# Learned estimates of DFT results for real and hypothetical materials

We ran ML-r2SCAN with HSE06's shift on amorphous 65SiO2·24WO3·11TeO2 (remark: a learned potential made the glass; this method failed a lab check) and found that its predicted Tauc optical gap is 4.31 eV.
When amorphous La51Si39Ti10 oxide is calculated with ML-r2SCAN with HSE06's shift (remark: a learned potential made the glass; this method failed a lab check), the predicted Tauc optical gap is 4.84 eV.
When amorphous Se73Fe27 oxide is calculated with ML-r2SCAN with HSE06's shift (remark: a learned potential made the glass; this method failed a lab check), the predicted Tauc optical gap is 3.92 eV.
We ran ML-r2SCAN with HSE06's shift on amorphous Ge27Sn16Te50Se7 (remark: a learned potential made the glass; this method failed a lab check) and found that its predicted Tauc optical gap is 0.39 eV.
When a-Hf0.76B0.24O0.612N0.845 is calculated with ML-r2SCAN with HSE06's shift (remark: a learned potential made the glass; this method failed a lab check), the predicted Tauc optical gap is 3.27 eV.
We ran ML-r2SCAN with HSE06's shift on amorphous Si38Hf37Ge25 oxide (remark: a learned potential made the glass; this method failed a lab check) and found that its predicted Tauc optical gap is 5.71 eV.
When amorphous Ti60Si14As26 is calculated with ML-r2SCAN with HSE06's shift (remark: a learned potential made the glass; this method failed a lab check), the predicted Tauc optical gap is 2.93 eV.
When amorphous Sb26Si4Te63Se7 is calculated with ML-r2SCAN with HSE06's shift (remark: a learned potential made the glass; this method failed a lab check), the predicted Tauc optical gap is 0.67 eV.
When amorphous 80.2TiO2·7.2Nb2O5·6.6La2O3·6Al2O3 is calculated with ML-r2SCAN with HSE06's shift (remark: a learned potential made the glass; this method failed a lab check), the predicted Tauc optical gap is 4.14 eV.
We ran ML-r2SCAN with HSE06's shift on amorphous 42.9In2O3·37.1SnO2·20SiO2 (remark: a learned potential made the glass; this method failed a lab check) and found that its predicted Tauc optical gap is 2.47 eV.
We ran ML-r2SCAN with HSE06's shift on a-As10Sb31Se46S13 (remark: a learned potential made the glass; this method failed a lab check) and found that its predicted Tauc optical gap is 1.44 eV.
We ran ML-r2SCAN with HSE06's shift on amorphous 46SiO2·39.1TiO2·10.3Ga2O3·4.6Sc2O3 (remark: a learned potential made the glass; this method failed a lab check) and found that its predicted Tauc optical gap is 4.50 eV.
When a-Si0.87Zr0.13O1.042N0.639 is calculated with ML-r2SCAN with HSE06's shift (remark: a learned potential made the glass; this method failed a lab check), the predicted Tauc optical gap is 3.99 eV.
When a-Zr0.78Y0.11Al0.11O1.005N0.59 is calculated with ML-r2SCAN with HSE06's shift (remark: a learned potential made the glass; this method failed a lab check), the predicted Tauc optical gap is 3.32 eV.
We ran ML-r2SCAN with HSE06's shift on amorphous Hf70Mg26Nb4 oxide (remark: a learned potential made the glass; this method failed a lab check) and found that its predicted Tauc optical gap is 4.85 eV.
We ran ML-r2SCAN with HSE06's shift on a-Si0.67Al0.28Y0.05O1.223N0.408 (remark: a learned potential made the glass; this method failed a lab check) and found that its predicted Tauc optical gap is 5.47 eV.
We ran ML-r2SCAN with HSE06's shift on amorphous N71Zn29 oxide (remark: a learned potential made the glass; this method failed a lab check) and found that its predicted Tauc optical gap is 4.44 eV.
When amorphous Sb39In23P9Ge29 is calculated with ML-r2SCAN with HSE06's shift (remark: a learned potential made the glass; this method failed a lab check), the predicted Tauc optical gap is 0.27 eV.
When a-Ag61Te24Se15 is calculated with ML-r2SCAN with HSE06's shift (remark: a learned potential made the glass; this method failed a lab check), the predicted Tauc optical gap is 1.03 eV.
We ran ML-r2SCAN with HSE06's shift on amorphous 32Nb2O5·40TeO2·14.4Ta2O5·13.6Ga2O3 (remark: a learned potential made the glass; this method failed a lab check) and found that its predicted Tauc optical gap is 4.03 eV.
We ran ML-r2SCAN with HSE06's shift on amorphous 48.2HfO2·20.5Ta2O5·31.3MgO (remark: a learned potential made the glass; this method failed a lab check) and found that its predicted Tauc optical gap is 5.01 eV.
We ran ML-r2SCAN with HSE06's shift on amorphous Cu88Ta12 oxide (remark: a learned potential made the glass; this method failed a lab check) and found that its predicted Tauc optical gap is 3.48 eV.
We ran ML-r2SCAN with HSE06's shift on W65As10Sb25 metallic glass (remark: a learned potential made the glass; this method failed a lab check) and found that its predicted Tauc optical gap is 2.22 eV.
We ran ML-r2SCAN with HSE06's shift on amorphous 40.2ZrO2·18.3B2O3·35.5MgO·5.9GeO2 (remark: a learned potential made the glass; this method failed a lab check) and found that its predicted Tauc optical gap is 5.48 eV.